# A fitted model's guesses for real and hypothetical materials (not calculations)

At the ML-r2SCAN meta-GGA level, Ca3Ti3Al2O12 (R-3c) shows an in-plane (ab) hole effective mass of 3 m0.
According to ML-r2SCAN+rVV10, Ca2 Cl5 I2 Rb3 (I4/mmm) has an in-plane (ab) hole effective mass of 2.9 m0.
At the ML-r2SCAN meta-GGA level, MgKAlF6 (P312) shows an in-plane (ab) hole effective mass of 29 m0.
At the ML-r2SCAN meta-GGA level, K6 O7 Si2 (P-3) shows an in-plane (ab) hole effective mass of 13 m0.
According to ML-r2SCAN+rVV10, B2 Ba1 O4 (R-3) has an in-plane (ab) hole effective mass of 6 m0.
At the ML-r2SCAN meta-GGA level, Hf1 In2 O6 Zn1 (R3) shows an in-plane (ab) hole effective mass of 3.1 m0.
According to ML-r2SCAN meta-GGA, Ca2 Cd1 Cs3 F9 (P-3m1) has an in-plane (ab) hole effective mass of 8 m0.
At the ML-r2SCAN+rVV10 level, Ba4 K1 O1 P3 (I4/mcm) shows an in-plane (ab) hole effective mass of 0.9 m0.
According to ML-r2SCAN meta-GGA, Rb4CaF6 (R-3c) has an in-plane (ab) hole effective mass of 29 m0.
At the ML-r2SCAN meta-GGA level, Ni2 S3 Sr1 (P41212) shows an in-plane (ab) hole effective mass of 2.7 m0.
At the ML-r2SCAN meta-GGA level, F6 O6 Rb1 Sc3 Se2 (P-3m1) shows an in-plane (ab) hole effective mass of 5 m0.
At the ML-r2SCAN+rVV10 level, InSiTe3 (P-31m) shows an in-plane (ab) hole effective mass of 0.6 m0.